Estimated by a model fitted to DFT

Crystal	Method	Remark	Work of separation [J m⁻²]
Pnma NiSi (111) on top of Fm-3m YSb (100)	ML-r²SCAN+rVV10	-	2.01
Fm-3m BaO (100) on top of P21/m HfS3 (001)	ML-r²SCAN+rVV10	-	0.39
R-3m Bi3Se4 (0001) on top of P63/mmc Hf2S (0001)	ML-r²SCAN+rVV10	-	3.48
Pmmn Cu3Al (021) on top of Fm-3m Au (110)	ML-r²SCAN+rVV10	-	3.12
Pm-3m YB6(111) on P-3m1 ZrSe2(0001)	ML-r²SCAN+rVV10	this method failed a lab check: work of separation	0.49
Im-3m Ir3Ge7 (110) on top of P42/mnm GeO2 (110)	ML-r²SCAN+rVV10	this method failed a lab check: work of separation	1.05
Pna21 BeSiN2 (010) on top of C2/m HgCdO2 (11-1)	ML-r²SCAN+rVV10	-	2.43
I-42m Cu2CdSiTe4 (110) on top of Pn-3m Cu2O (110)	ML-r²SCAN+rVV10	-	1.15
P63/mmc NbSe2(0001) on P6/mmm BaAg5(10-10)	ML-r²SCAN+rVV10	-	1.63
P213 PtAl (100) on top of Pnna GeAsSe (001)	ML-r²SCAN+rVV10	this method failed a lab check: work of separation	0.91
P-3m1 Co2AlSi2 (11-20) on top of Cmcm HfGe2 (010)	ML-r²SCAN+rVV10	-	2.84
P-62m Pt2Ge (10-11) on top of P41212 SiO2 (100)	ML-r²SCAN+rVV10	this method failed a lab check: work of separation	1.99
interface between Ga (010) and LaPO4 (010)	ML-r²SCAN+rVV10	this method failed a lab check: a work of adhesion's change between two substrates	0.51
interface between Ce (001) and La2SiO5 (−101)	ML-r²SCAN+rVV10	this method failed a lab check: a work of adhesion's change between two substrates	1.19
Cmcm Zr3AlN (001) on top of Fd-3m Ge (111)	ML-r²SCAN+rVV10	this method failed a lab check: work of separation	2.45
Cmcm Zr3AlN (001) on top of Cmcm MgTi2O5 (001)	ML-r²SCAN+rVV10	this method failed a lab check: work of separation	2.59